Machine-learning estimates, not calculations

ML-estimated r2SCAN+rVV10 gives BiNbO$_{4}$(010) (Pnna)/CuInSe$_{2}$(103) (I$\bar{4}$2d) a W$_{sep}$ of 0.5 J/m2.
ML-estimated r2SCAN+rVV10 predicts that BaF$_{2}$(110) (Fm$\bar{3}$m)/CdF$_{2}$(110) (Fm$\bar{3}$m) has a W$_{sep}$ of 0.7 J/m2.
ML-estimated r2SCAN+rVV10 predicts that Ru$_{2}$Si(010) (Pnma)/KBr(110) (Fm$\bar{3}$m) (remark: this method failed a lab check: work of separation) has a W$_{sep}$ of 0.6 J/m2.
ML-estimated r2SCAN+rVV10 gives Fm-3m Al(100) on Pm-3m TbMg(100) a W$_{sep}$ of 2.4 J/m2.
ML-estimated r2SCAN+rVV10 gives I4/mmm TiGa3(101) on Pm-3m TiRe(100) a W$_{sep}$ of 4.9 J/m2.
ML-estimated r2SCAN+rVV10 predicts that TiSb$_{2}$(110) (I4/mcm)/SiO$_{2}$(101) (P4$_{1}$2$_{1}$2) (remark: this method failed a lab check: work of separation) has a W$_{sep}$ of 2.1 J/m2.
ML-estimated r2SCAN+rVV10 gives a Ba(110)/MnP-structured NiGe(111) stack (remark: this method has passed no lab check, and failed one on pairs that react) a W$_{sep}$ of 2 J/m2.
ML-estimated r2SCAN+rVV10 gives ScTe(10$\bar{1}$3) (P6$_{3}$/mmc)/Ca(111) (Fm$\bar{3}$m) a W$_{sep}$ of 1.2 J/m2.
ML-estimated r2SCAN+rVV10 predicts that R-3 MgPSe3(0001) on R-3m YOF(0001) has a W$_{sep}$ of 0.4 J/m2.
ML-estimated r2SCAN+rVV10 predicts that WC(10$\bar{1}$0) (P$\bar{6}$m2)/CoCr$_{2}$O$_{4}$(100) (Fd$\bar{3}$m) (remark: this method failed a lab check: work of separation) has a W$_{sep}$ of 2 J/m2.
ML-estimated r2SCAN+rVV10 predicts that Pt$_{2}$Si$_{3}$(0001) (P6$_{3}$/mmc)/AlAs(111)A (F$\bar{4}$3m) (remark: this method failed a lab check: work of separation) has a W$_{sep}$ of 1.7 J/m2.
ML-estimated r2SCAN+rVV10 gives NiTe$_{2}$(0001) (P$\bar{3}$m1)/Sr$_{3}$Ti$_{2}$O$_{7}$(001) (I4/mmm) (remark: this method failed a lab check: work of separation) a W$_{sep}$ of 0.4 J/m2.
ML-estimated r2SCAN+rVV10 predicts that AlN(11$\bar{2}$0) (P6$_{3}$mc)/Cs$_{2}$SnCl$_{6}$(100) (Fm$\bar{3}$m) has a W$_{sep}$ of 0.3 J/m2.
ML-estimated r2SCAN+rVV10 gives AgScO$_{2}$(01$\bar{1}$2) (R$\bar{3}$m)/AlTaO$_{4}$(010) (Pbcn) a W$_{sep}$ of 1.6 J/m2.
ML-estimated r2SCAN+rVV10 gives Fm-3m K2Pt(111) on Pm-3m TlCl(110) a W$_{sep}$ of 0.6 J/m2.
ML-estimated r2SCAN+rVV10 gives TaB$_{2}$(0001) (P6/mmm)/PdTe$_{2}$(0001) (P$\bar{3}$m1) a W$_{sep}$ of 2.7 J/m2.
ML-estimated r2SCAN+rVV10 predicts that Pm-3m ScAl3(110) on P-421c Pd4Se(100) has a W$_{sep}$ of 4.4 J/m2.
ML-estimated r2SCAN+rVV10 predicts that LaH$_{2}$(111) (Fm$\bar{3}$m)/Pt$_{2}$Te$_{3}$(0001) (R$\bar{3}$m) has a W$_{sep}$ of 1.8 J/m2.
ML-estimated r2SCAN+rVV10 gives CoPt(001) (P4/mmm)/Y$_{2}$BiO$_{2}$(101) (I4/mmm) a W$_{sep}$ of 2.1 J/m2.
ML-estimated r2SCAN+rVV10 gives Mo$_{3}$B$_{2}$(110) (P4/mbm)/BaMg$_{2}$Sb$_{2}$(0001) (P$\bar{3}$m1) (remark: this method failed a lab check: work of separation) a W$_{sep}$ of 1.9 J/m2.
ML-estimated r2SCAN+rVV10 gives CaO$_{2}$H$_{2}$(0001) (P$\bar{3}$m1)/NaRhO$_{2}$(0001) (R$\bar{3}$m) a W$_{sep}$ of 0.8 J/m2.
ML-estimated r2SCAN+rVV10 gives MoO$_{2}$(010) (P2$_{1}$/c)/TaB$_{2}$(0001) (P6/mmm) a W$_{sep}$ of 3.6 J/m2.
ML-estimated r2SCAN+rVV10 gives Sr(111) on Al-ended LiAlO2(101) (γ-LiAlO2 structure) (remark: this method failed a lab check: a work of adhesion's change between two substrates) a W$_{sep}$ of 1.6 J/m2.
ML-estimated r2SCAN+rVV10 predicts that Pnma Pt3Ge2(101) on Pnma Ni2Ge(100) has a W$_{sep}$ of 2.4 J/m2.
ML-estimated r2SCAN+rVV10 gives Fm-3m K2Te(111) on P-3m1 MgAl2C2(0001) a W$_{sep}$ of 0.3 J/m2.
ML-estimated r2SCAN+rVV10 predicts that BeO(11$\bar{2}$0) (P6$_{3}$mc)/GeF$_{2}$(011) (P2$_{1}$2$_{1}$2$_{1}$) has a W$_{sep}$ of 0.8 J/m2.
ML-estimated r2SCAN+rVV10 predicts that P6/mmm YB2(10-11) on R-3 La4Ti3O12(0001) (remark: this method failed a lab check: work of separation) has a W$_{sep}$ of 1.8 J/m2.
ML-estimated r2SCAN+rVV10 predicts that Pnma ZrGe(001) on C2/c SrGeO3(11-1) (remark: this method failed a lab check: work of separation) has a W$_{sep}$ of 1 J/m2.
ML-estimated r2SCAN+rVV10 gives NdB$_{6}$(111) (Pm$\bar{3}$m)/TmAu(110) (Pm$\bar{3}$m) a W$_{sep}$ of 2.2 J/m2.
ML-estimated r2SCAN+rVV10 gives Sc$_{5}$Si$_{3}$(10$\bar{1}$0) (P6$_{3}$/mcm)/Ag(110) (Fm$\bar{3}$m) a W$_{sep}$ of 2.5 J/m2.
ML-estimated r2SCAN+rVV10 gives an Al(111)/SiO$_{2}$(110) (rutile type) stack (remark: this method failed a lab check: a work of adhesion's change between two substrates) a W$_{sep}$ of 0.8 J/m2.
ML-estimated r2SCAN+rVV10 predicts that Sc$_{4}$C$_{3}$(110) (I$\bar{4}$3d)/LaSb$_{5}$O$_{12}$(10$\bar{1}$4) (R$\bar{3}$m) has a W$_{sep}$ of 3.5 J/m2.